Estimates from a network trained on simulations for known or invented materials (not first-principles results).

crystal & symmetry & method & remark & result \\
\hline
RbCu2FeTi2O8 & P-3 & ML-r2SCAN+U & - & m$_{e}$* 7.9 m_0 \\
cubic Ti$_{5}$Ta$_{3}$N$_{8}$ (titanium tantalum nitride) & Im-3m & ML-r2SCAN meta-GGA & - & bulk modulus B$_{0}$ 321 GPa \\
amorphous Si52Al29Fe14Ti5 oxide & - & ML-r2SCAN meta-GGA & a learned potential made the glass & static dielectric constant 5.96 \\
(Na,Y)O$_{x}$-inserted amorphous SiO$_{2}$/HfO$_{2}$ (inserted cations: 75% Na, 25% Y) & - & ML-r2SCAN meta-GGA & a learned potential made the glass; this method failed a lab check; the HfO2 is largely crystalline & gate threshold voltage shift -1.359 V \\